Calculated results with some random noise added

Compound	Symmetry	System	Method	Remark	Result
Y3Al5O12	-	0 state of diffusing Pd interstitials, garnet	approximate r2SCAN	-	long-range migration barrier (in all three dimensions) 0.18 eV
wurtzite AlN	-	In interstitial with charge +3	approximate r2SCAN	r2SCAN's barrier changed by +0.38 eV from the smaller supercell to the larger, so it may not be converged in the cell's size; In r2SCAN a form with the displaced host atom further from the guest, or the host further rearranged, lies up to 0.3 eV below the lowest compact form	kinetic barrier to long-range diffusion (within the (0 0 1) plane) 1.54 eV
WS2	P63/mmc	Ar migration by the interstitial mechanism, bulk 2H, charge 0	approximate r2SCAN	r2SCAN's barrier changed by -0.38 eV from the smaller supercell to the larger, so it may not be converged in the cell's size	activation energy for migration (within the (0 0 1) plane) 1.82 eV
Si	Fd-3m	antimony hopping via vacancies, diamond-cubic, on Si's site, paired with a vacancy of Si, charge -1	approximate r2SCAN	-	migration barrier (in all three dimensions) 1.15 eV
MoS2	-	Hf(i), q = 0, bulk 2H	approximate r2SCAN	In r2SCAN a form with the displaced host atom further from the guest, or the host further rearranged, lies up to 0.3 eV below the lowest compact form; If the spin changes on the way, to 2 unpaired electrons, the barrier in r2SCAN could be as low as 1.14 eV	hopping barrier for long-range diffusion (within the (0 0 1) plane) 1.53 eV
quartz-type GeO2	-	Hf in interstitial configuration [+2]	approximate r2SCAN	The program warned of excitonic_instability at the lowest form or on the highest hop, so an electronic state may not be the lowest; At the highest saddle the closed shell isn't the lowest electronic state	migration barrier (along [0 0 1]) 2.14 eV
GaN	P63mc	Sb migration by the interstitial mechanism, wurtzite, charge -1	approximate r2SCAN	In r2SCAN a form with the displaced host atom further from the guest, or the host further rearranged, lies up to 0.3 eV below the lowest compact form	long-range migration barrier (within the (0 0 1) plane) 1.71 eV
bixbyite Sc2O3	-	As atom at an interstitial site [-1]	approximate r2SCAN	-	long-range migration barrier (in all three dimensions) 1.09 eV
Ge	Fd-3m	vanadium interstitial migration, diamond-cubic, doubly positive, unpaired electrons: 3	approximate r²SCAN	-	migration barrier for 3D diffusion 1.48 eV
rutile TiO2	-	O-site C with an adjacent O vacancy, q = 0	approximate r2SCAN	The test that the top is a first-order saddle didn't settle	activation energy for migration (in all three dimensions) 1.31 eV
cuprite Cu2O	-	Ge(i)(0)	approximate r2SCAN	The lowest form's or the saddle's largest moves, in the smaller cell and then in HSE06, add up to over 0.8 Å, so HSE06's value is less sure	migration barrier (in all three dimensions) 0.24 eV
WSe2	P63/mmc	migration of interstitial Mn, bulk 2H, charge +2, unpaired electrons: 5	approximate r2SCAN	-	migration barrier (within the (0 0 1) plane) 0.77 eV
BN	-	mobile interstitial Sb carrying total charge +3, zinc-blende	approximate HSE06	r2SCAN's barrier changed by -0.38 eV from the smaller supercell to the larger, so it may not be converged in the cell's size	activation energy for migration (in all three dimensions) 6.21 eV
SiC	P63mc	Ru migration by the interstitial mechanism, 4H, charge +2	approximate r2SCAN	-	long-range migration barrier (within the (0 0 1) plane) 3.17 eV
zinc-blende GaP	-	N_i with charge -1	approximate r2SCAN	-	migration enthalpy (in all three dimensions) 2.03 eV
HfZrO4	-	interstitial Pt atom, q = +2, ordered ferroelectric	approximate HSE06	-	diffusion barrier (along [1 0 0]) 2.57 eV
Si2N2O	Cmc21	Co migration by the interstitial mechanism, orthorhombic, charge 0, unpaired electrons: 1	approximate r2SCAN	-	migration barrier (along [0 0 1]) 0.5 eV
GaSb	F-43m	interstitial Pt atom with charge 0, zinc-blende	approximate r2SCAN	-	diffusion barrier (in all three dimensions) 0.32 eV
hcp Ti	-	Pt_Ti + V_Ti complex	approximate r2SCAN	-	migration barrier (within the (0 0 1) plane) 0.81 eV
ZnTe	F-43m	Pd interstitial in the 0 charge state, zinc-blende	approximate r2SCAN	-	long-range migration barrier (in all three dimensions) 0.31 eV
ZnS	F-43m	interstitial O atom, q = -2, zinc-blende	approximate r2SCAN	-	long-range migration barrier (in all three dimensions) 1.51 eV
Al2O3	-	vacancy-assisted Ge on Al sites (with V_Al) with charge -2, corundum	approximate r2SCAN	-	migration barrier (within the (0 0 1) plane) 2.2 eV